Q: What does ML-DFT-HSE06 give for the point defect As_Ge in GeS2 (P21/c) (remark: further charges may be stable)?
A: The transition level above valence band (0/-1) is 2.2 eV.